Estimates for ideal, clean interfaces

[ML-predicted r2SCAN+rVV10] P63/mmc Ti2AlC(0001) on Fm-3m Ar(111) (remark: this method failed a lab check: work of separation): work of separation = 0.17 J/m²
[ML-predicted r2SCAN+rVV10] Y-terminated YB2 (11−21)–Pb (111) interface (remark: this method has passed no lab check, and failed one on pairs that react): work of separation = 1.47 J/m²
[ML-predicted r2SCAN+rVV10] VRh3 (110) on top of CuGaSe2 (110) (remark: this method failed a lab check: work of separation): work of separation = 2.57 J/m²
[ML-predicted r2SCAN+rVV10] Fm-3m Ag(111) on Pnma Ni2Si(001): work of separation = 2.44 J/m²
[ML-predicted r2SCAN+rVV10] RbLuSe2 (10-11) on top of Pr2O2Se (01-11): work of separation = 0.68 J/m²
[ML-predicted r2SCAN+rVV10] YPt2 (100) on top of PrOBr (001) (remark: this method failed a lab check: work of separation): work of separation = 0.56 J/m²
[ML-predicted r2SCAN+rVV10] NbIr (101) on top of SrPd5 (10-10): work of separation = 4.04 J/m²
[ML-predicted r2SCAN+rVV10] Na(110) on MgB-ended MgB2(10−14) (aluminium diboride structure) (remark: this method has passed no lab check, and failed one on pairs that react): work of separation = 1.06 J/m²
[ML-predicted r2SCAN+rVV10] P63/mmc Ti3SiC2(0001) on Fm-3m ZrB12(100): work of separation = 5 J/m²
[ML-predicted r2SCAN+rVV10] ErMg (111) on top of Ti2GaN (10-11): work of separation = 2.68 J/m²
[ML-predicted r2SCAN+rVV10] Fm-3m Co2FeAl(110) on Cmcm NiB(010): work of separation = 3.78 J/m²
[ML-predicted r2SCAN+rVV10] Cu (100) on top of La2Sn2O7 (100) (remark: this method failed a lab check: work of separation): work of separation = 1.16 J/m²
[ML-predicted r2SCAN+rVV10] Ti2GaC (0001) on top of Mg2NF (101) (remark: this method failed a lab check: work of separation): work of separation = 1.41 J/m²
[ML-predicted r2SCAN+rVV10] CuAu (101) on top of Li3As (10-11) (remark: this method failed a lab check: work of separation): work of separation = 1.32 J/m²
[ML-predicted r2SCAN+rVV10] Se (10-10) on top of Sb2Te3 (0001): work of separation = 0.25 J/m²
[ML-predicted r2SCAN+rVV10] P4/mmm CoPt(001) on I4/mcm TiSb2(110): work of separation = 3.59 J/m²
[ML-predicted r2SCAN+rVV10] FePt (101) on top of Be (0001): work of separation = 4.09 J/m²
[ML-predicted r2SCAN+rVV10] Imm2 Cu2SnTe3(101) on Cmce Ga(001): work of separation = 0.97 J/m²
[ML-predicted r2SCAN+rVV10] Ni (110) on top of CaCrO4 (101) (remark: this method failed a lab check: work of separation): work of separation = 1.62 J/m²
[ML-predicted r2SCAN+rVV10] Al3Sc(111) on BaO(001) (rock salt structure) (remark: this method failed a lab check: a work of adhesion's change between two substrates): work of separation = 0.82 J/m²
[ML-predicted r2SCAN+rVV10] Ta3B2 (110) on top of Nb4N5 (100): work of separation = 3.89 J/m²
[ML-predicted r2SCAN+rVV10] V6Si5 (010) on top of Li (100): work of separation = 2.14 J/m²
[ML-predicted r2SCAN+rVV10] LuRh2 (100) on top of VN (100): work of separation = 2.4 J/m²
[ML-predicted r2SCAN+rVV10] TaSi2 (10-10) on top of MnF2 (100) (remark: this method failed a lab check: work of separation): work of separation = 1.54 J/m²